Machine-learning estimates, not calculations

Crystal, System, Functional, "Complex binding energy, Be_Ga(-1) + Mn_i(0) → Be_Ga–Mn_i(-1) [eV]"
α-GaN, nearest-neighbor pair of a Mn interstitial and a Be_Ga substitution, ML-HSE06, 0.7